# Machine-learning estimates for materials that may not exist

With ML-HSE06, we obtain for cubic Gd$_3$In$_5$O$_{12}$ (Ia$\bar{3}$d, cubic) a predicted E$_{gap}$ of 3.41 eV.

With ML-G0W0 with spin-orbit coupling, we obtain for orthorhombic Ba$_3$V$_5$Pb$_2$I$_5$O$_{15}$ (Pnma, orthorhombic) a predicted E$_{gap}$ of 3.44 eV.

With ML-r2SCAN+rVV10, we obtain for a (0 1 1)-oriented orthorhombic RbAgZrTe$_3$ surface (Cmcm, orthorhombic) a work function Φ of 4.53 eV.

Calculations on Mg on Y's site in BaY2Si2O7F2 (P-1) with ML-HSE06 (remark: further charges may be stable) yield a donor level (+/0) above E$_v$ of 0.43 eV.

Calculations on monoclinic Hf$_3$PbInC$_2$ (P2/m, monoclinic) with ML-r2SCAN yield a shear modulus of 66 GPa.

With ML-r2SCAN+rVV10, we obtain for bilayer AgP$_2$ (remark: this method failed a lab check) a work of separation W$_{sep}$ of 0.372 J m-2.

With ML-RPBE, we obtain for the (110) surface of ZrTi3Bi2O11 (Fd-3m) an E$_{ads}$(Cl) from RPBE of 0.26 eV.

With ML-r2SCAN, we obtain for monoclinic K$_3$RbCe$_4$Hg$_4$O$_{12}$ (C2/c, monoclinic) a heat of formation of -2.25 eV per atom.

Calculations on triclinic KNaSc$_4$Te$_4$O$_{19}$ (P$\bar{1}$, triclinic) with ML-r2SCAN yield a hole mass of 6.0 m₀.

With an ML model of the study of adsorption in HSE06 (starting from r2SCAN's structures), we obtain for a (11$\bar{2}$4)-oriented hexagonal YPd$_6$Ga$_4$ surface (P$\bar{6}$m2, hexagonal) a N adsorption energy (HSE06) of 0.11 eV.

With ML-r2SCAN, we obtain for cubic Y$_4$CoAg (F$\bar{4}$3m, cubic) a bulk modulus B of 58 GPa.

With ML-r2SCAN, we obtain for triclinic PdCuC (P1, triclinic) a shear modulus of 47.4 GPa.

Calculations on Mg on Ga's site in GaSiHSe (Pnma) with ML-DD-RSH-CAM (remark: further charges may be stable) yield an acceptor level (0/-) above E$_v$ of 0.83 eV.

Calculations on a (1 1 0)-oriented tetragonal Nb$_3$Si surface (P4$_2$/n, tetragonal) with ML-RPBE yield an E$_{ads}$(N) from RPBE of -1.54 eV.

With ML-r2SCAN, we obtain for tetragonal TiAl$_2$Rh$_9$ (P4/mmm, tetragonal) a bulk modulus B of 244 GPa.

Calculations on amorphous Ti38Y32Si30 oxide with ML-HSE06 (remark: a learned potential made the glass) yield a predicted electronic band gap taking tail states into account of 4.50 eV.

With ML-r2SCAN with HSE06's shift, we obtain for glassy Sb$_{0.19}$Te$_{0.34}$Se$_{0.29}$S$_{0.18}$ (remark: a learned potential made the glass; this method failed a lab check) a predicted Tauc bandgap E$_g$ of 0.83 eV.

Calculations on a (1 1 0)-oriented orthorhombic Ba$_4$AuSi$_3$ surface (Pmm2, orthorhombic) with ML-r2SCAN yield a work function Φ of 2.07 eV.

With an ML model of a dielectric-dependent hybrid with spin–orbit coupling, we obtain for the CaSnO$_3$/LaScO$_3$ heterojunction grown on SrTiO$_3$(001) (remark: this method failed a lab check) a CBO (LaScO$_3$ relative to CaSnO$_3$) of 1.99 eV.

Calculations on a dilute Mn solute in tetragonal In (I4/mmm, tetragonal) with ML-r2SCAN yield a solution energy relative to the elemental solute of 0.41 eV.

With ML-DD-RSH-CAM, we obtain for F vacancy in Sr2InO3F (P4/nmm) (remark: further charges may be stable) a donor level (+/0) above E$_v$ of 3.99 eV.

With ML-r2SCAN, we obtain for hexagonal Ca$_3$MnN$_3$ (P6$_3$/mmc, hexagonal) an electron effective mass m* of 3.5 m₀.

Calculations on orthorhombic Ba$_2$TaO$_3$N (Cmcm, orthorhombic) with ML-r2SCAN yield a hole mass of 0.54 m₀.

With ML-r2SCAN, we obtain for a (1 0 0)-oriented tetragonal Sr$_5$O$_4$ surface (I4/m, tetragonal) a work function Φ of 2.75 eV.